Within ML-r2SCANh, CaHfSiO₅ in C2/c, #15 is found to have an ε_∞ of 3.2.

The (101) surface of Pb2ZnHf in P4/mmm was studied in ML-r2SCAN meta-GGA, where its work function equals 4.0 eV.

Ti₃Hg₂PtO₁₀(100) in C2/m, #12 was studied in an ML model of the study of adsorption in HSE06 (starting from r2SCAN's structures), where its hybrid-DFT (HSE06) adsorption energy for *S equals 1.0 eV.

Sc2Si2Cu2N in I4/mmm was studied in ML-r2SCAN meta-GGA, where its formation energy from the elements equals -0.8 eV atom⁻¹.

Within ML-GW (G0W0 from r2SCAN), Li₅NiCo₃Si₃O₁₂ in Pc, #7 is found to have a predicted band gap of 3.4 eV.

Ir6ZnIn in P4/mmm was studied in ML-r2SCAN meta-GGA, where its ω_p equals 5.2 eV.

Within ML-r2SCAN with HSE06 band edges, Irᵢ in K₂NaIrH₆ in Fm3̄m, #225 (remark: further charges may be stable) is found to have a donor level (+/0) above E_v of 2.6 eV.

CaNaTeCl in P4/nmm, #129 was studied in ML-r2SCAN+rVV10, where its CBM effective mass equals 0.5 mₑ.